AlSn gate on Al2O3 by ML-r2SCAN meta-GGA (remark: a learned potential made the glass; this method failed a lab check) → metal gate effective work function 3.93 eV
Ti(0001)–WO3(001) interface by ML-r2SCAN+rVV10 with HSE06 band edges → barrier height Φ_Bn 0.05 eV
Hf4GaSnC2 [P-6m2] by ML-r2SCAN meta-GGA → predicted E_gap 0.00 eV
Li4CuO3 [Cc] by ML-r2SCANh → predicted E_gap 2.55 eV
KLiNpTe3 [P21/m] by ML-r2SCAN+rVV10 (remark: without LO-TO splitting) → ω_max(Γ) 297 cm⁻¹
LaMgNb2Co9Ni7 [Fm-3m, no. 225] by ML-r2SCAN meta-GGA → formation energy -0.03 eV per atom
YReFe2B2 (yttrium rhenium iron boride) [R-3m, no. 166], Y/Re site exchange, charge: 0 by ML-r2SCAN meta-GGA → formation energy of a close antisite pair 4.21 eV
Ca4Hf21AgTe29 [I4/m] by ML-r2SCAN meta-GGA → predicted E_gap 0.00 eV
In0.1875Al0.8125As/In0.4375Al0.0625Ga0.5P, (001) orientation, at the in-plane lattice constant of GaAs by ML-HSE06 + spin-orbit coupling (remark: this method failed a lab check) → valence band offset (first layer relative to the second layer) 0.15 eV
D03 Fe3Si(110)/tetragonal InGaP2(100) [zincblende (110)] stack by ML-r2SCAN+rVV10 with HSE06 band edges (remark: this method failed a lab check) → barrier height Φ_Bn 0.54 eV
a-SiO2/a-HfO2 heterostructure with a ternary oxide interlayer of 50 cation% Pb and 50 cation% P by ML-r2SCAN meta-GGA (remark: a learned potential made the glass; this method failed a lab check; the HfO2 is largely crystalline) → gate threshold voltage shift -0.762 V
Zn2ScF7 (zinc scandium fluoride) [P2_1/c, no. 14] by ML-r2SCAN+U → bulk modulus B 77 GPa
orthorhombic Cu2GeTe3(010) on orthorhombic LaScO3(001) by ML-r2SCAN+rVV10 (remark: this method failed a lab check) → separation work 0.71 J m⁻²
glassy Al0.61Hf0.21B0.18Ox by ML-r2SCAN with HSE06's shift (remark: a learned potential made the glass; this method failed a lab check) → predicted Tauc gap energy E_T 6.02 eV
Fm-3m ThN(100) on P42/nmc ZrO2(001) by ML-r2SCAN+rVV10 with HSE06 band edges (remark: this method failed a lab check) → barrier height Φ_Bn 0.85 eV
CuPd(110)–corundum-structured Al2O3(11−20) interface by ML-r2SCAN+rVV10 with HSE06 band edges → barrier height Φ_Bn 3.63 eV